Neural-network predictions for materials that may not exist (not first-principles results):

[ML-r²SCAN+U shifted to the HSE06 gap] Mg₂Fe₂BiMoO₇ [P4₂/nnm]: coefficient of direct absorption for 589 nm light = 3.8 per μm
[ML-r²SCAN shifted to the HSE06 gap] Na2(HF)4(HF2)F [P21/c]: coefficient of direct absorption for 589 nm light = 0.0 per μm
[ML-r²SCAN+rVV10 shifted to the HSE06 gap] HfIn₅S₃Br₁₁ [C2/c]: coefficient of direct absorption for 589 nm light = 0.0 per μm
[ML-r²SCAN+rVV10 shifted to the HSE06 gap] C₁₁H₁₃F₅O₆ [P-1]: coefficient of direct absorption for 589 nm light = 0.0 per μm
[ML-r²SCAN+rVV10 shifted to the HSE06 gap] Rb₂SiSe₃ [C2/m]: coefficient of direct absorption for 589 nm light = 0.0 per μm
[ML-r²SCAN shifted to the HSE06 gap] AlNbO₃(WO₃) [P-1]: coefficient of direct absorption for 589 nm light = 7.7 per μm
[ML-r²SCAN+rVV10 shifted to the HSE06 gap] Cs₃YBi₂Se₆ [C2/m]: coefficient of direct absorption for 589 nm light = 0.0 per μm
[ML-r²SCAN+rVV10 shifted to the HSE06 gap] Tl7Fe5S10 [P2]: coefficient of direct absorption for 589 nm light = 2.1 per μm
[ML-r²SCAN+rVV10 shifted to the HSE06 gap] SiCaTe4 [Cmc21]: coefficient of direct absorption for 589 nm light = 19.3 per μm
[ML-r²SCAN+rVV10 shifted to the HSE06 gap] C₁₄H₉CuP₆S [P-1]: coefficient of direct absorption for 589 nm light = 0.0 per μm
[ML-r²SCAN+rVV10 shifted to the HSE06 gap] Si₇H₄ClFO [P2₁/c]: coefficient of direct absorption for 589 nm light = 0.0 per μm
[ML-r²SCAN+rVV10 shifted to the HSE06 gap] TlTbGeBr₆ [P312]: coefficient of direct absorption for 589 nm light = 0.0 per μm
[ML-r²SCAN shifted to the HSE06 gap] Ba2Ca4WO9 [Pbcn]: coefficient of direct absorption for 589 nm light = 0.0 per μm
[ML-r²SCAN+U shifted to the HSE06 gap] Y₂Fe₉NiO₁₉ [Pnma]: coefficient of direct absorption for 589 nm light = 7.3 per μm
[ML-r²SCAN+rVV10 shifted to the HSE06 gap] Sb₉PdRh₇S₃₂ [I4/m]: coefficient of direct absorption for 589 nm light = 20.6 per μm
[ML-r²SCAN shifted to the HSE06 gap] SrAg₂GeSe₂O₂ [C2]: coefficient of direct absorption for 589 nm light = 0.3 per μm
[ML-r²SCAN shifted to the HSE06 gap] Na2B6H24C3Se [Cmcm]: coefficient of direct absorption for 589 nm light = 0.0 per μm
[ML-r²SCAN+rVV10 shifted to the HSE06 gap] TlTc₃Se₄Cl₂ [P-1]: coefficient of direct absorption for 589 nm light = 3.0 per μm
[ML-r²SCAN+rVV10 shifted to the HSE06 gap] Cs4Br3F [Immm]: coefficient of direct absorption for 589 nm light = 0.0 per μm
[ML-r²SCAN+rVV10 shifted to the HSE06 gap] C₈H₈F₂CoN₄ [I4₁22]: coefficient of direct absorption for 589 nm light = 0.0 per μm
[ML-r²SCAN+rVV10 shifted to the HSE06 gap] Cs₂Cd₃S₄ [P4₂/mcm]: coefficient of direct absorption for 589 nm light = 0.0 per μm
[ML-r²SCAN+U shifted to the HSE06 gap] Ba₂MnTiO₆ [Fm-3m]: coefficient of direct absorption for 589 nm light = 0.0 per μm
[ML-r²SCAN+rVV10 shifted to the HSE06 gap] C₁₂H₈Ni₃N₁₄O₆ [P-1]: coefficient of direct absorption for 589 nm light = 0.0 per μm
[ML-r²SCAN shifted to the HSE06 gap+SOC] Fr3Ca4In2I2Br11 [P-1]: coefficient of direct absorption for 589 nm light = 0.0 per μm
[ML-r²SCAN+rVV10 shifted to the HSE06 gap] C29H29NO8Te2 [P1]: coefficient of direct absorption for 589 nm light = 0.0 per μm
[ML-r²SCAN shifted to the HSE06 gap+SOC] NaTmF₄ [P4/mmm]: coefficient of direct absorption for 589 nm light = 0.0 per μm
[ML-r²SCAN shifted to the HSE06 gap] NaTl₂GaF₆ [P4mm]: coefficient of direct absorption for 589 nm light = 0.0 per μm
[ML-r²SCAN+rVV10 shifted to the HSE06 gap] K2ThRhS4 [P2/m]: coefficient of direct absorption for 589 nm light = 0.2 per μm
[ML-r²SCAN+rVV10 shifted to the HSE06 gap] C₁₈H₁₄BrBiO₂Mo [P-1]: coefficient of direct absorption for 589 nm light = 0.0 per μm
[ML-r²SCAN shifted to the HSE06 gap] Na₆CaMg₂Zn₆O₁₂ [C2/m]: coefficient of direct absorption for 589 nm light = 0.0 per μm
[ML-r²SCAN+rVV10 shifted to the HSE06 gap] ordered TlBr₀.₄Cl₀.₆ [C2/m]: coefficient of direct absorption for 589 nm light = 0.0 per μm
[ML-r²SCAN+rVV10 shifted to the HSE06 gap] Tl₂YInCl₆ [P2₁/c]: coefficient of direct absorption for 589 nm light = 0.0 per μm